These calculated values have been blurred a little, so none is exact

We ran approximate hybrid DFT (HSE06) on a defect pair of a silicon interstitial and a substitutional gallium impurity (Siᵢ–Ga_Si) in Si (remark: Ga_Si–Si_i(+1) has rearranged away from the named sites) and found that its binding energy (positive if they attract) (Fermi level at mid-gap) is 1.65 eV.
We ran approximate hybrid DFT (HSE06) on a defect pair of a vacancy on the oxygen sublattice and lanthanum incorporated on the hafnium sublattice (V_O–La_Hf) in m-HfO₂ and found that its binding energy (positive if they attract) (La_Hf(-1) + v_O(0) → La_Hf–v_O(-1)) is 0.85 eV.
We ran approximate hybrid DFT (HSE06) on a defect pair of phosphorus incorporated on the silicon sublattice and boron incorporated on the carbon sublattice (P_Si–B_C) in 4H-SiC and found that its binding energy (positive if they attract) (between neutral defects) is 3.87 eV.
When a defect pair of tin incorporated on the silicon sublattice and fluorine incorporated on the oxygen sublattice (Sn_Si–F_O) in low quartz (SiO₂) is calculated with approximate hybrid DFT (HSE06) (remark: the host may rearrange around F_O(0)), the binding energy (positive if they attract) (between neutral defects) is 2.3 eV.
We ran approximate hybrid DFT (HSE06) on a defect pair of nitrogen on the boron site and boron on the nitrogen site (N_B–B_N) in h-BN and found that its binding energy (positive if they attract) (B_N(0) + N_B(0) → B_N–N_B(0)) is 6.81 eV.
We ran approximate hybrid DFT (HSE06) on a defect pair of a nitrogen interstitial and germanium incorporated on the gallium sublattice (Nᵢ–Ge_Ga) in GaN and found that its binding energy (positive if they attract) (Ge_Ga(+1) + N_i(0) → Ge_Ga–N_i(+1)) is -0.08 eV.
We ran approximate hybrid DFT (HSE06) on a vacancy of N next to interstitial H in wurtzite AlN (P63mc) and found that its binding energy (positive if they attract) (between neutral defects) is 3.81 eV.